ML estimates for real and hypothetical materials:

According to ML-r2SCAN with HSE06 band edges, a missing fluorine atom (v_F) in CaF2 in Pbcn (in the growth regime where the defect forms most readily) (remark: further charges may be stable) has a defect formation energy ΔHD,q (q = +1, EF = EV) of -5.8 eV.
According to ML-r2SCAN, ordered CdTe0.5S0.5 in I-42d has a Debye temperature TD of 181 K.
At the ML-r2SCAN level, Mg4AuIn2 in I4/mmm shows a spin-orbit-corrected formation energy per atom of -0.3 eV atom⁻¹.
According to ML-r2SCAN, RaCaLaHfAl2 in P1 has an elastic constant C44 of 23 GPa.
At the ML-r2SCAN level, Zn2TaN3 in Cmc2_1 shows a highest thickness coupling coefficient k_t² of 1.9 %.
According to ML-r2SCAN+rVV10, B3O3Br3 in P21/c has an energy separation to the next conduction band of 0.1 eV.
According to ML-r2SCAN, In4GaSn in P4/mmm has an interband imaginary permittivity ε″ at 2 eV of 16.
At the ML-r2SCAN+U and HSE06 level, BiV2O5 in P2_13 shows an ε0 − ε∞ of 15.
According to ML-r2SCAN, CuGeON in Pmc2_1 has a largest piezoelectric shear constant d of 9 pC/N.
At the ML-r2SCAN+rVV10 level, Ba10As4SeO6 in R32 shows an estimated slope of Eg versus the natural logarithm of volume of 0.1 eV.
At the ML-r2SCAN+rVV10 level, NbMnCu in Cmcm shows a modulus of the electron spin polarization P(EF) of 0 %.
According to ML-r2SCAN+rVV10, Y3Si6Ge3As10P5 in P-1 has a volume of 22 Å3/atom.